crystal  method  remark  estimated Tauc gap [eV]
64.6TiO₂-26.6P₂O₅-8.9ZrO₂ glass (mol%)  ML-r2SCAN with HSE06's shift  a learned potential made the glass; this method failed a lab check  4.21
67.2Al₂O₃-27.6CaO-5.2Y₂O₃ glass (mol%)  ML-r2SCAN with HSE06's shift  a learned potential made the glass; this method failed a lab check  5.65
68.4SiO₂-19.1Nb₂O₅-12.5Li₂O glass (mol%)  ML-r2SCAN with HSE06's shift  a learned potential made the glass; this method failed a lab check  4.68
amorphous Al65Zr35 oxide  ML-r2SCAN with HSE06's shift  a learned potential made the glass; this method failed a lab check  5.47
64SiO₂-19HfO₂-17GeO₂ glass (mol%)  ML-r2SCAN with HSE06's shift  a learned potential made the glass; this method failed a lab check  6.10
47.1La₂O₃-33.8HfO₂-19.1BaO glass (mol%)  ML-r2SCAN with HSE06's shift  a learned potential made the glass; this method failed a lab check  5.04
amorphous Si94Hf6 oxynitride with 5% N  ML-r2SCAN with HSE06's shift  a learned potential made the glass; this method failed a lab check  6.24
amorphous Al61Sc39 oxynitride with 55% N  ML-r2SCAN with HSE06's shift  a learned potential made the glass; this method failed a lab check  3.90
54.6ZrO₂-33HfO₂-9.3TiO₂-3.1Al₂O₃ glass (mol%)  ML-r2SCAN with HSE06's shift  a learned potential made the glass; this method failed a lab check  4.54
amorphous Ti39La36Si25 oxide  ML-r2SCAN with HSE06's shift  a learned potential made the glass; this method failed a lab check  4.50
73.5HfO₂-18.4SiO₂-5.4Al₂O₃-2.7Ta₂O₅ glass (mol%)  ML-r2SCAN with HSE06's shift  a learned potential made the glass; this method failed a lab check  5.41
amorphous Si43Cu35Al22 oxide  ML-r2SCAN with HSE06's shift  a learned potential made the glass; this method failed a lab check  4.35
Si₀.₈₂B₀.₁₈O₀.₇₈₂N₀.₇₅₂ glass  ML-r2SCAN with HSE06's shift  a learned potential made the glass; this method failed a lab check  5.07
59La₂O₃-41Al₂O₃ glass (mol%)  ML-r2SCAN with HSE06's shift  a learned potential made the glass; this method failed a lab check  5.47
In₁₂Ge₂₇Se₄₂Te₁₉ glass  ML-r2SCAN with HSE06's shift  a learned potential made the glass; this method failed a lab check  0.93
amorphous Al60Co36Ta4 oxide  ML-r2SCAN with HSE06's shift  a learned potential made the glass; this method failed a lab check  4.22
58SiO₂-42TiO₂ glass (mol%)  ML-r2SCAN with HSE06's shift  a learned potential made the glass; this method failed a lab check  4.64
Ge₂₈Sb₉Se₃₃Te₃₀ glass  ML-r2SCAN with HSE06's shift  a learned potential made the glass; this method failed a lab check  0.88
Ge₅₅Sb₁₅Fe₃₀ glass  ML-r2SCAN with HSE06's shift  a learned potential made the glass; this method failed a lab check  1.20
45SrO-28ZrO₂-27SiO₂ glass (mol%)  ML-r2SCAN with HSE06's shift  a learned potential made the glass; this method failed a lab check  5.51
98.5SiO₂-1.5Ta₂O₅ glass (mol%)  ML-r2SCAN with HSE06's shift  a learned potential made the glass; this method failed a lab check  6.88
52.9SiO₂-22.1B₂O₃-13.2Nb₂O₅-11.8La₂O₃ glass (mol%)  ML-r2SCAN with HSE06's shift  a learned potential made the glass; this method failed a lab check  4.76
amorphous Fe34Al33B18La15 oxide  ML-r2SCAN with HSE06's shift  a learned potential made the glass; this method failed a lab check  4.47
66.7In₂O₃-26.7SiO₂-6.7GeO₂ glass (mol%)  ML-r2SCAN with HSE06's shift  a learned potential made the glass; this method failed a lab check  2.51
76SiO₂-24ZnO glass (mol%)  ML-r2SCAN with HSE06's shift  a learned potential made the glass; this method failed a lab check  4.99
37Bi₂O₃-55.1PbO-8In₂O₃ glass (mol%)  ML-r2SCAN with HSE06's shift  a learned potential made the glass; this method failed a lab check  2.87
86.3ZnO-5.3Ta₂O₅-8.4WO₃ glass (mol%)  ML-r2SCAN with HSE06's shift  a learned potential made the glass; this method failed a lab check  3.32
Si₀.₅₃Mg₀.₄₂B₀.₀₅O₀.₈₆N₀.₄₆₃ glass  ML-r2SCAN with HSE06's shift  a learned potential made the glass; this method failed a lab check  5.10
GaO₀.₆₇₃N₀.₅₅₁ glass  ML-r2SCAN with HSE06's shift  a learned potential made the glass; this method failed a lab check  2.67
59.3TiO₂-16.3La₂O₃-24.4BaO glass (mol%)  ML-r2SCAN with HSE06's shift  a learned potential made the glass; this method failed a lab check  4.59
amorphous Hf73Y27 oxynitride with 24% N  ML-r2SCAN with HSE06's shift  a learned potential made the glass; this method failed a lab check  3.79
58Ta₂O₅-25Bi₂O₃-17La₂O₃ glass (mol%)  ML-r2SCAN with HSE06's shift  a learned potential made the glass; this method failed a lab check  4.28